To the reader: each result here is what a machine-learned model estimates the named functional would give, not a calculation or measurement. Some random noise has been added.

With ML-predicted HSE06 hybrid DFT, the total binding energy for the vacancy-dopant cluster ZnAl2V in diamond cubic Si (Fd-3m) (remark: all defects neutral) is about 4.11 eV.
Going by ML-predicted HSE06 hybrid DFT, the cluster binding energy (isolated neutral vacancy and dopants minus the neutral cluster) for the vacancy-centred BSnV cluster in α-Ge should be 0.82 eV.
The value we adopt for the ML-predicted HSE06 hybrid DFT interstitial trapping energy (energy before capture minus energy after, neutral charge states throughout) of the Sc_i defect trapped by a single Sn4V defect in elemental silicon-I is about 1.23 eV.
The table lists the ML-predicted HSE06 hybrid DFT binding energy (positive if they attract) (between neutral defects) for a nearest-neighbor Ti_Ge–C_i pair in diamond-cubic Ge as 2.3 eV.
In the case of diamond-cubic Ge (Fd-3m) containing an interstitial oxygen atom attached to a vacancy decorated with two Sb on adjacent substitutional sites (remark: all defects neutral), the stepwise interstitial binding energy from ML-predicted HSE06 hybrid DFT is 1.7 eV.
The ML-predicted HSE06 hybrid DFT value of the cluster binding energy (isolated neutral vacancy and dopants minus the neutral cluster) for a vacancy with three Mg and one B on neighbouring lattice sites in silicon-I is 5.2 eV.
The predicted binding energy (positive if they attract) (between neutral defects) for the Al–B complex (Al_Si–B_i) in diamond cubic Si, using ML-predicted HSE06 hybrid DFT, is about 2.14 eV.
If you need the incremental binding energy (separate cluster and interstitial minus the combined complex, all neutral) for lithium at an interstitial site trapped by a single PV defect in diamond cubic Si (Fd-3m), ML-predicted HSE06 hybrid DFT gives about 2.20 eV.
In this work, the complex binding energy for neutral pair from neutral constituents (positive if bound) for S replacing Si paired with Fe replacing Ge in zinc-blende GeSi (an ordered alloy) at the ML-predicted HSE06 hybrid DFT level is 2.12 eV.
The interstitial-to-cluster binding energy for the B_i defect attached to the SnV cluster in diamond-cubic Ge (Fd-3m, cubic) (remark: all defects neutral), according to ML-predicted HSE06 hybrid DFT, is 5.0 eV.
In ML-predicted HSE06 hybrid DFT, the capture energy (drop in energy on adding one neutral interstitial to the neutral cluster) associated with a single palladium interstitial attached to the Sb3V cluster in Si is 2.2 eV.
